Properties predicted by machine learning (not calculations).

trigonal Mo2C in P-3m1 by ML-r²SCAN → mean linear thermal expansion at 300 K 6 ppm/K
Ba3Sr2Ag3 in Cmcm, (150) surface by ML-r²SCAN → work function 2.4 eV
CuAu (101)–MoSi2 (101) interface by ML-r2SCAN+rVV10 (remark: this method failed a lab check) → work of separation 2.9 J/m²
orthorhombic As, dilute point defect B_As by ML-r2SCAN+rVV10 → heat of solution from its element 1.3 eV
bilayer Nb3SiTe6 by ML-r2SCAN+rVV10 (remark: this method failed a lab check) → work of separation 0.36 J/m²
MnAl3Ge in I4/mmm by ML-r²SCAN → energy of formation -0.1 eV/atom
triclinic InAuN2 in P-1 by ML-r2SCANh → static permittivity 11
monoclinic Ta3AgSi in Cm by ML-r²SCAN → phonon-limited resistivity at 300 K 56 μΩ cm
Hf(0001) on Si3N4(10−10) (α-silicon nitride structure) by ML-r2SCAN+rVV10 with HSE06 band edges → electron barrier 3.3 eV
ScAlN2 (110) [Pmc2_1] [wurtzite (10-10)] on top of HfS2 (0001) [P-3m1] by ML-r2SCAN+rVV10 (remark: this method failed a lab check) → work of separation 0.5 J/m²
orthorhombic Y4RuZn3(110) surface in Pmmm by ML-GGA-PBEsol → surface energy 1.2 J/m2
monoclinic V(HSeO3)2·2H2O in P2_1/c by ML-r2SCAN+rVV10 (remark: without LO-TO splitting) → top optical phonon 3511 cm-1